# Estimates from a network trained on simulations for possibly hypothetical materials

Sr2Mg12Ti5Al3 (space group R3m) by ML-r²SCAN -> plasma frequency 1.91 eV
non-crystalline Al15.6Hf10Zr8.5La3O58.4N4.4 by ML-r²SCAN with HSE06's shift (remark: a learned potential made the glass; this method failed a lab check) -> estimated Tauc gap 4.64 eV
Cu2 Mg1 S3 Se1 Si1 (space group #31) by ML-r²SCAN -> shear modulus 29.4 GPa
Mn3 Si2 V3 (space group #155) by ML-r²SCAN -> resistivity at 300 K 38.2 μΩ cm
Ta2 Ti1 W1(1 1 0) slab (space group #216) by ML-r²SCAN -> work function 4.67 eV
Hf1 Li1 S4 Y1 (space group #74) by ML-r²SCAN+rVV10 (remark: without LO-TO splitting) -> highest zone-center phonon 373 cm-1
amorphous iron-iridium-boron (46 at.% Fe, 30 at.% Ir and 24 at.% B) by ML-r²SCAN (remark: a learned potential made the glass; the modulus is about 15% above a fully relaxed glass's) -> Young's modulus 170 GPa
Ag3 Bi1 Co2 O6 (space group #12), Ag–Co antisite pair, charge: 0 by ML-r²SCAN -> energy to exchange two nearby atoms 2.67 eV
C3 Na1 O6 Zr6 (space group #162) by ML-r²SCAN -> bulk modulus 90 GPa
rhombohedral indium monoselenide (0001) with a barium molybdate (001) overlayer by ML-r²SCAN+rVV10 (remark: this method failed a lab check) -> work of separation 0.29 J/m²
CdSbP (space group C2), S on P's site by ML-r²SCAN+rVV10 with HSE06 band edges (remark: further charges may be stable) -> transition level above valence band (+1/0) 0.69 eV
non-crystalline Te20.6Si10.8Al2.4O66.3 by ML-r²SCAN+rVV10 (remark: a learned potential made the glass) -> density 4.50 g/cm³